Neither calculated nor measured, every value below is a machine-learned model's estimate of what the named method would find. Some random noise has been added.

ML-estimated HSE06 predicts the binding energy (energy released when two neutral defects form a neutral pair) for Cr substituting for La and one Cl atom in place of a host O atom in adjacent positions in the La2O3 lattice to be 1.0 eV.
Method: ML-estimated r2SCAN; property: dopant segregation energy (positive if the dopant prefers the semiconductor interior to every interface site); structure: an interface between ScPt and Si(111) containing the Cr_i defect (remark: an idealized interface); value: -1.6 eV.
Q: What is the ML-estimated HSE06 pairing energy (isolated neutral defects minus neutral pair, positive if bound) for substitutional Na directly beside a substitutional In atom in Ge (Fd-3m)? A: 0.8 eV.
What does ML-estimated r2SCAN give for the dopant segregation energy (best interface site relative to the semiconductor interior, negative if the interface is preferred) of the Zr_i defect at an interface site in the NbNi3/Si(001) stack (remark: an idealized interface)? -2.61 eV.
With exchange and correlation described by ML-estimated HSE06, the neutral complex binding energy for a pair of adjacent defects in bulk 2H-WS2 comprising one Hf atom in place of a host W atom and a vacant S site is 0.6 eV.
For the segregation energy (minimum dopant energy over interface sites minus its energy within the semiconductor) for substitutional Te at the amorphous Mg0.8Al0.2O1.1/Si(001) interface (remark: an idealized interface; a learned potential made the glass), the ML-estimated r2SCAN value is about -0.8 eV.
Note on substitutional P on the Si site where Pb (fcc) meets Si(001) (remark: an idealized interface): segregation energy with ML-estimated r2SCAN is about -1.1 eV.
In this work, the best-site segregation energy (interface minus semiconductor interior) for the C interstitial sitting between the Mo film and the Si(110) surface (remark: an idealized interface) at the ML-estimated r2SCAN level is -2.01 eV.
The ML-estimated r2SCAN+rVV10 functional places the impurity-modified work of separation for Pt(111) in contact with polar orthorhombic hafnia-type ZrO2(210) across an interface containing 3.4 atoms/nm² of Cl (remark: this method failed a lab check: a work of adhesion's change between two substrates) at about 0.5 J/m².
Note on TaRh3 on Si(110) with the Sc_i defect at the interface (remark: an idealized interface): dopant segregation energy (positive if the dopant prefers the semiconductor interior to every interface site) with ML-estimated r2SCAN is about -2.72 eV.
Note on a cluster of one Bi substituted next to a vacancy in Ge (Fd-3m) with the O_i defect attached: interstitial binding energy (relative to the existing neutral cluster and a distant neutral interstitial, positive if bound) with ML-estimated HSE06 is 1.88 eV.
The short answer is that the ML-estimated r2SCAN+rVV10 impurity-modified work of separation for MoN(10-11) (δ-MoN structure) covered first with 0.90 ML of C and then with Rh(111) (remark: this method has passed no lab check, and failed one on pairs that react) is 3.5 J/m².
For an extra Ru atom between lattice sites with substitutional Y on the Si site as its nearest neighbour in SiGe, the binding energy (drop in energy from two distant neutral defects to one neutral pair) at the ML-estimated HSE06 level of theory is about 2.0 eV.
The short answer is that the ML-estimated HSE06 trapping energy (energy released when the neutral cluster binds one more neutral interstitial) for a vacancy whose nearest neighbours include three Zn in silicon after capturing the Nb interstitial is about 2.2 eV.
We consider one Hf atom in an interstitial position at the junction of CoAl (CsCl type) and Si(001) (remark: an idealized interface), for which the ML-estimated r2SCAN segregation energy per dopant atom is about -2.9 eV.
